Predictions of a model fitted to DFT for known or invented materials.

orthorhombic Sr3Sn2O7(100)/antiperovskite Sr3BiN(110) interface
functional: ML-r²SCAN+rVV10 with HSE06 band edges
Ev(Sr3Sn2O7) - Ev(Sr3BiN): -3.90 eV

cubic CsH(100)/orthorhombic KNbO3(100) interface
functional: ML-r²SCAN+rVV10 with HSE06 band edges
Ev(CsH) - Ev(KNbO3): 1.95 eV

rhombohedral AgScO2(0001)/hexagonal WSe2(0001) interface
functional: ML-r²SCAN+rVV10 with HSE06 band edges
Ev(AgScO2) - Ev(WSe2): 0.42 eV

orthorhombic Sr3As4(110)/hexagonal LiO(11-20) interface
functional: ML-r²SCAN+rVV10 with HSE06 band edges
Ev(Sr3As4) - Ev(LiO): 2.55 eV

zircon-type GdVO4(100)/hexagonal BeO(11-20) interface
functional: ML-r²SCAN+rVV10 with HSE06 band edges
remark: 4f levels left out
Ev(GdVO4) - Ev(BeO): -0.54 eV

tetragonal CuAlS2(110)/cubic GaP(100) interface
functional: ML-r²SCAN+rVV10 with HSE06 band edges
Ev(CuAlS2) - Ev(GaP): -0.45 eV

TiO2(101) [I4_1/amd]/hexagonal BaNiO3(10-10) interface
functional: ML-r²SCAN+rVV10 with HSE06 band edges
Ev(TiO2) - Ev(BaNiO3): -0.91 eV

tetragonal CuGaS2(101)/trigonal Er2O2Se(01-11) interface
functional: ML-r²SCAN+rVV10 with HSE06 band edges
remark: 4f levels left out
Ev(CuGaS2) - Ev(Er2O2Se): -0.04 eV